Within ML-r2SCAN+rVV10, amorphous B52Si48 oxynitride with 24% N (remark: a learned potential made the glass) is found to have a Young's modulus of 65 GPa.
monoclinic BaO2H2(10-1)/hexagonal Ba4Ta2O9(0001) was studied in ML-r2SCAN+rVV10 with HSE06 band edges, where its valence offset (film less substrate) equals -0.59 eV.
Within an ML model of the study of a defect (r2SCAN+rVV10, against HSE06's band edges, with one trapped carrier's self-interaction removed), Al at the Mg position (Al_Mg) in Mg3Se2S (Cc) (remark: further charges may be stable) is found to have a defect's formation energy in mid-gap, under the growth that favours it of -0.47 eV.
orthorhombic Ca2GeO4(010)/trigonal MgCl2(0001) was studied in ML-r2SCAN+rVV10 with HSE06 band edges, where its valence offset (film less substrate) equals 2.36 eV.
Y8NSe4Te3 (R3) was studied in ML-r2SCAN, where its bulk modulus equals 74 GPa.
Within ML-r2SCAN, quasi-harmonic to first order, GdNbO4 (C2/c) is found to have a mean linear thermal expansion at 300 K by r2SCAN of 10.4 10⁻⁶/K.
Sb-doped Ni at 550 K was studied in ML-r2SCAN, where its free energy of segregation to grain boundaries equals -0.74 eV.
P-3m1 PtTe2(0001) on Fm-3m NbN(100) was studied in ML-r2SCAN+rVV10 (remark: this method failed a lab check), where its work of separation equals 0.99 J/m².
Within ML-r2SCAN+rVV10 with HSE06 band edges, cubic Mg3NF3(100)/SnSe(010) (Cmcm) is found to have a valence offset (film less substrate) of -2.31 eV.
Within ML-r2SCAN+rVV10 with HSE06 band edges, the monolayer SnO/CoSi2(111) interface (remark: this method failed a lab check) is found to have an electron barrier of 1.58 eV.
Within ML-r2SCAN+rVV10, amorphous La–Ta–O (31.6 at.% La, 6 at.% Ta and 62.4 at.% O) (remark: a learned potential made the glass) is found to have a density of 6.63 g/cm³.
Ag2HF3 (C2/m) was studied in ML-r2SCAN+U, where its bulk modulus equals 47.7 GPa.
Ni3Mg on amorphous Al2O3 was studied in ML-r2SCAN (remark: a learned potential made the glass), where its unrelaxed work of separation equals 1.85 J/m².
a cubic MgO(100)/cubic Pd(111) junction was studied in ML-r2SCAN+rVV10 (remark: this method failed a lab check), where its work of separation equals 1.12 J/m².
amorphous Si–K–Al–Ti–O (25.6 at.% Si, 5.5 at.% K, 2.9 at.% Al, 2.6 at.% Ti and 63.4 at.% O) was studied in ML-r2SCAN (remark: a learned potential made the glass), where its static dielectric constant equals 5.24.
A neutral N vacancy (V_N) in Ga4ScN5 (I4) (N-rich) was studied in ML-r2SCAN, where its defect formation energy equals 2.18 eV.